Compound & Space group & Case & Functional & Remark & Transition level above valence band (0/-1) [eV] \\
\hline
Sn$_3$O$_2$F$_2$ & Pbcn, orthorhombic & O-site Cs & ML-HSE & further charges may be stable & 1.51 \\
Cs2WSiN4 & C2/m & N on Cs's site & ML-HSE & further charges may be stable & 1.93 \\
Ca3SiO & Imma & In on Si's site & ML-r2SCAN with HSE06 band edges & further charges may be stable & 0.08 \\
BaGe$_2$O$_2$N$_2$ & Pbcn, orthorhombic & N monovacancy & ML-HSE & further charges may be stable & 3.01 \\
Ca5OS4 & I-4m2 & Li on Ca's site & ML-r2SCAN with HSE06 band edges & further charges may be stable & 0.78 \\
Na$_5$Ge$_2$Se$_5$ & P$\bar{1}$, triclinic & Na-on-Ge antisite & ML-HSE & further charges may be stable & 0.92 \\
magnesium silicon phosphide & Pna2$_1$, orthorhombic & P-site O & ML-HSE & further charges may be stable & 1.54 \\
Ra2YHO3 & P4/nmm & H vacancy & ML-HSE & further charges may be stable & 4.05 \\
PaRhSn & F$\bar{4}$3m, cubic & Sn-site N & ML-HSE & further charges may be stable & 0.22 \\
olivine-type Mg$_2$GeSe$_4$ & - & Se-site P & ML-HSE & further charges may be stable & 0.99 \\
Au$_3$BO$_6$ & P$\bar{1}$, triclinic & O self-interstitial & ML-DD-RSH-CAM & further charges may be stable & 2.71 \\
CsCuNpTe$_3$ & Cmcm, orthorhombic & Np monovacancy & ML-r2SCAN+rVV10 with HSE06 band edges & further charges may be stable & 0.33 \\
ThCu$_4$SiTe$_3$Se$_3$ & Cc, monoclinic & Te-on-Si antisite & ML-r2SCAN with HSE06 band edges & further charges may be stable & 0.95 \\
silver metaborate & Cc, monoclinic & B-site Si & ML-DD-RSH-CAM & further charges may be stable & 2.26 \\
Al$_4$TiO$_8$ & C2/m, monoclinic & Ti-site vanadium & ML-HSE & further charges may be stable & 2.93 \\
RhAl$_3$N$_4$ & Pm, monoclinic & N-on-Al antisite & ML-HSE & further charges may be stable & 1.44 \\
Nb2S9 & P-1 & F on S's site & ML-DD-RSH-CAM & further charges may be stable & 0.78 \\
BaCaScBiO$_7$ & R3, rhombohedral & Sc-on-Ba antisite & ML-r2SCAN with HSE06 band edges & further charges may be stable & 2.39 \\
ordered Hf$_{0.25}$Ti$_{0.75}$O$_2$ & P$\bar{1}$, triclinic & Hf-site Lu & ML-r2SCAN with HSE06 band edges & further charges may be stable & 0.67 \\
BeZnTe2As4 & I-4 & O on Te's site & ML-HSE & further charges may be stable & 0.58 \\
ordered Zn$_{0.25}$Cd$_{0.75}$Te & P$\bar{4}$m2, tetragonal & Zn monovacancy & ML-r2SCAN+rVV10 with HSE06 band edges & further charges may be stable & 0.35 \\
AgIn$_2$AsS$_2$ & I$\bar{4}$m2, tetragonal & S-site N & ML-DD-RSH-CAM & further charges may be stable & 0.74 \\
RbGd$_2$H$_2$S$_2$ & R$\bar{3}$m, rhombohedral & Rb-site Sr & ML-DD-RSH-CAM & further charges may be stable & 2.09 \\
BaB$_2$S$_4$ & Cccm, orthorhombic & S-site Sb & ML-r2SCAN+rVV10 with HSE06 band edges & further charges may be stable & 2.16 \\